* KTbS2 (R-3m): ML-r²SCAN+rVV10 (remark: 4f levels left out) estimated volume deformation potential of the band gap a_V 2.47 eV
* Na3ZnH5 (I4/mcm): ML-r2SCAN estimated volume deformation potential of the band gap a_V -0.24 eV
* NaYZnTe2S (Cmcm): ML-r²SCAN+rVV10 estimated volume deformation potential of the band gap a_V 2.48 eV
* Ca4La8HfGe3O24 (Cc): ML-r2SCAN estimated volume deformation potential of the band gap a_V -2.34 eV
* KNaLiBr3 (R3c): ML-r²SCAN+rVV10 estimated volume deformation potential of the band gap a_V -2.68 eV
* Na6Be2O5 (P63cm): ML-r2SCAN estimated volume deformation potential of the band gap a_V -3.56 eV
* Mg(BiH4)H (C2/c): ML-r2SCAN estimated volume deformation potential of the band gap a_V 0.89 eV
* K2Hf(H2O2)(CN)4 (C2/c): ML-r2SCAN estimated volume deformation potential of the band gap a_V 2.44 eV